Estimates, from a fitted model

Columns: ML-estimated static dielectric constant; ML-estimated enthalpy of formation [eV/atom]
CeVSe4 = 14.9 -1.27
Nd5Tl2Ga3S13 = 18.8 -1.66
Cs2S2Co (#72) = 7.9 -1.09
TmTa2MnAgO9 = 29.6 -2.73
Zr2CoPbO6 (#99) = 42.0 -2.69
Mn0.6Al0.6Zn0.09Cr0.6Fe0.6Ni0.51O4 = 13.9 -2.23
Na2BaP4O12 = 6.7 -2.69
NiZrNb2O8 = 24.0 -2.83
CuTi(OK)6 = 9.3 -1.94
Ba2HfSnO6 = 21.1 -3.17
Bi0.51Y0.49VO4 = 24.5 -2.53
SrHf0.4Ti0.6O3 = 79 -3.55
SrZrTa2O8 = 39.8 -3.37
Ca2ZnTi2S7 = 34.1 -1.66
NbTl3I8 = 16.4 -0.58
Sr2Pt(OK)8 = 9.1 -1.72